Surrogate-model predictions

| formula | symmetry | system | theory | remark | result |
|---|---|---|---|---|---|
| alpha-quartz SiO2 | P3221 | Ca on Si's site next to interstitial K | estimated DFT-HSE06 | shallow levels aren't counted | (0/-) charge transition level above the VBM 2.28 eV |
| alpha-Al2O3 | R-3c | Sr on Al's site next to Zr on Al's site | surrogate DFT-HSE06 | shallow levels aren't counted | (0/-) charge transition level above the VBM 6.62 eV |
| C | Fd-3m | Li migration by the vacancy mechanism, diamond-cubic, on C's site, paired with a vacancy of C, charge +1 | ML-estimated DFT-r2SCAN | - | migration barrier 6.59 eV |
| beta-Ga<sub>2</sub>O<sub>3</sub> | No. 12 | (Ba<sub>Ga</sub> + O<sub>i</sub>) complex | ML-estimated DFT-HSE06 | - | binding energy of the complex (energy released on pairing) for Ba<sub>Ga</sub><sup>0</sup> + O<sub>i</sub><sup>+</sup> -> (Ba<sub>Ga</sub>–O<sub>i</sub>)<sup>+</sup> 1.05 eV |